Approximate values: calculated results with some random noise added.

Density functional theory with approximate r2SCAN+rVV10 with HSE06 band edges puts the band offset CBM(top layer) − CBM(bottom layer) for the 2D heterostructure GeH/MoTeS (remark: unreliable, as it has next to no gap) at 0.98 eV.
The entry for Cr migration by the interstitial mechanism in SiC (P63mc, 4H, charge 0) (remark: At the highest saddle the closed shell isn't the lowest electronic state; If the spin changes on the way, to 2 unpaired electrons, the barrier in r2SCAN in the smaller cell could be as low as 3.01 eV; If the spin changes on the way, to 4 unpaired electrons, the barrier in r2SCAN could be as low as 2.60 eV; If the spin changes on the way, to 4 unpaired electrons, the barrier in HSE06 could be as low as 2.50 eV) records the approximate r2SCAN migration energy barrier E_m parallel to the (0 0 1) plane as about 3.5 eV.
In this work, the binding energy E_b for Ge_{La}• + O_{i}× ⇌ (Ge_{La}–O_{i})• (positive if bound) for a complex of Ge replacing La and an O interstitial in hexagonal lanthana (No. 164) at the approximate r2SCAN level is 0.40 eV.
If approximate HSE06+SOC is used for the Si0.1875Ge0.8125/Si0.5Ge0.5 heterojunction, strained to Si0.5Ge0.5 (001), the resulting band offset VBM(first layer) − VBM(second layer) is about 0.44 eV.
The entry for a solid solution of iodine in copper at a temperature of 800 K records the approximate r2SCAN grain-boundary segregation free energy ΔG_seg as about -1.02 eV.
For the metastable (5+/4+) defect level above the top of the valence band for C replacing O in m-hafnia, the approximate HSE06 value is about 1.36 eV.
With the approximate r2SCAN functional, the 3D migration barrier for the Al–vacancy pair moving on the C sublattice in diamond-cubic carbon (q=-2, unpaired electrons: 1) (remark: The r2SCAN search in the smaller supercell gave a path whose top lies 0.2 eV above this path's highest saddle in that same cell) works out to about 7.58 eV.
Entry for a Σ27(552) grain boundary in W, second form, with F for its roomy atom: approximate r2SCAN (Ansatz, on a learned potential's structure, mesh ang: 32) mean segregation energy ΔE_seg per point defect = -1.0 eV.
The band offset CBM(film) − CBM(substrate) obtained with approximate r2SCAN+rVV10 with HSE06 band edges for the orthorhombic K2S3(010)/tetragonal CaO2(001) heterointerface is -0.90 eV.
